- MgEr<sub>2</sub>Se<sub>4</sub> spinel, Br on the Se site (Br<sub>Se</sub>): ML-HSE06 (remark: further charges may be stable; 4f levels left out) ε(0/+) − E<sub>v</sub> 2.17 eV
- Ca3Al2N4 [C2/c], O on N's site: ML-HSE06 (remark: further charges may be stable) ε(0/+) − E<sub>v</sub> 3.66 eV
- SmNaSe<sub>2</sub> [#166], Br on the Se site (Br<sub>Se</sub>): ML-HSE06 (remark: further charges may be stable; 4f levels left out) ε(0/+) − E<sub>v</sub> 2.52 eV
- Cd2CaP2 [Ibam], Cr on Ca's site: ML-r2SCAN+rVV10 with HSE06 band edges (remark: further charges may be stable) ε(0/+) − E<sub>v</sub> 0.29 eV
- germanium disulfide [#122], As on the S site (As<sub>S</sub>): ML-r2SCAN with HSE06 band edges (remark: further charges may be stable) ε(0/+) − E<sub>v</sub> 0.82 eV
- ordered Mg<sub>0.25</sub>Zn<sub>0.75</sub>O [#31], Al on the Zn site (Al<sub>Zn</sub>): ML-HSE06 (remark: further charges may be stable) ε(0/+) − E<sub>v</sub> 3.18 eV
- KGeB<sub>3</sub> [#63], P on the Ge site (P<sub>Ge</sub>): ML-r2SCAN with HSE06 band edges (remark: further charges may be stable) ε(0/+) − E<sub>v</sub> 1.71 eV
- Ag2GaAlS4 [I-4], Ni on Ga's site: ML-HSE06 (remark: further charges may be stable) ε(0/+) − E<sub>v</sub> 0.01 eV
- barium magnesium fluoride [#36], S on the F site (S<sub>F</sub>): ML-r2SCAN with HSE06 band edges (remark: further charges may be stable) ε(0/+) − E<sub>v</sub> 3.37 eV
- Zr<sub>3</sub>O<sub>3</sub>N<sub>2</sub> [#8], Al on the Zr site (Al<sub>Zr</sub>): ML-r2SCAN with HSE06 band edges (remark: further charges may be stable) ε(0/+) − E<sub>v</sub> 0.62 eV
- CuLaTeS [#14], F on the Te site (F<sub>Te</sub>): ML-HSE06 (remark: further charges may be stable) ε(0/+) − E<sub>v</sub> 1.05 eV
- Be<sub>7</sub>SiN<sub>6</sub> [#21], N vacancy (V<sub>N</sub>): ML-DD-RSH-CAM (remark: further charges may be stable) ε(0/+) − E<sub>v</sub> 4.60 eV